Estimates from a network trained on simulations for materials that may not exist (not simulated directly)

[ML-r²SCAN] ZnCuMgY (#216): G = 35.9 GPa
[ML-r²SCAN] Ir2AgIn (P4/mmm): G = 69 GPa